Neural-network predictions for known or invented materials (not first-principles results).

ML-r2SCAN run on LaRhOF₃ [P2₁/c] finished: static permittivity = 13.9
ML-r2SCAN run on SrF2 [Fm-3m] finished: static permittivity = 6.47
ML-r2SCAN and r2SCAN+rVV10 run on Ge₃TeSe₂ [Cmc2₁] finished: static permittivity = 24.0
ML-r2SCAN run on Nd2MgZnB6O14 [P1] finished: static permittivity = 9.9
ML-r2SCAN+U, with HSE06's ε∞ run on CoTiTa2O8 [C2] finished: static permittivity = 46.4
ML-r2SCAN+U and HSE06 run on Sr2La2NbCu2AsO12 [P1] finished: static permittivity = 24.7
ML-r2SCAN run on Hf2MoO5 [P31m] finished: static permittivity = 18.9
ML-r2SCAN run on SrYO(BO₃) [I4₁/amd] finished: static permittivity = 12.8
ML-r2SCAN+U and HSE06 run on Sr₆Mg₅O₁₅ [C2] finished: static permittivity = 14.2
ML-r2SCAN run on BePtS₂ [P4₂/mmc] finished: static permittivity = 9.4
ML-r2SCAN run on AgCu₂NbSe₄ [P4̄2m] finished: static permittivity = 6.7
ML-r2SCAN run on KNa3Hf2O6 [C2/c] finished: static permittivity = 11.9
ML-r2SCAN run on NdGeTaO₆ [P312] finished: static permittivity = 21.2
ML-r2SCAN, with HSE06's ε∞ run on RbC4O3N2H4I [P21/c] finished: static permittivity = 4.69
ML-r2SCAN run on Lu₆YIn₅O₁₈ [Amm2] finished: static permittivity = 14.2
ML-r2SCAN run on CaAl₂B₂₈ [P1] finished: static permittivity = 14.7
ML-r2SCAN run on Dy₂Zn(SO₄)₂(TeO₃)₂ [P1̄] finished: static permittivity = 9.7
ML-PBE0 run on K2RbTaO4 [R-3] finished: static permittivity = 6.28
ML-r2SCAN run on NaSr₃Al₃Ag₂Br₁₂F₆ [P1̄] finished: static permittivity = 7.5
ML-r2SCAN and r2SCAN+rVV10 run on CuGaSnTe₄ [I4̄] finished: static permittivity = 14.9
ML-r2SCAN run on CaPbAlTaO6 [R3] finished: static permittivity = 48.0
ML-r2SCAN and r2SCAN+rVV10 run on AlS2 [P-1] finished: static permittivity = 7.2
ML-r2SCAN and HSE06 run on Ba₆La₂Th₃SiPd₃O₂₃ [R3] finished: static permittivity = 22.9
ML-r2SCAN and r2SCAN+rVV10 run on Al₆In₄Sn₅As₁₀Se₁₀ [R3m] finished: static permittivity = 11.8
ML-r2SCAN run on Sr₄HfTiB₄O₁₄ [P1] finished: static permittivity = 12.0
ML-r2SCAN run on Cs₆P₂N₆F₁₃ [P1̄] finished: static permittivity = 6.21
ML-r2SCAN run on Ba₂RaO₃ [Pna2₁] finished: static permittivity = 23.3
ML-r2SCAN run on AlTa3O9 [P-6c2] finished: static permittivity = 7.3
ML-r2SCAN and HSE06 run on potassium gadolinium double molybdate (KGdMo₂O₈) [C2/c] finished: static permittivity = 12.0
ML-r2SCAN run on MgP₂ [P4₃2₁2] finished: static permittivity = 8.6
ML-r2SCAN0 run on Mg3Si4O10F2 [Cc] finished: static permittivity = 5.17
ML-HSE06+D3 run on ordered Sb₂Se₀.₇₅Te₂.₂₅ [P1̄] finished: static permittivity = 128